# Predictions of a model fitted to DFT for real and hypothetical materials (not simulated directly)

When TiO2-ended SrTiO₃(001) (cubic perovskite type) covered by Au(001) is calculated with ML-r2SCAN+rVV10 (remark: this method failed a lab check), the work of separation is 0.93 J/m^2.
We ran ML-DFT-r2SCAN on the 6H-SiC(0001̄)–Mg₂Cu interface and found that its specific interface energy γ_i is 1.44 J/m^2.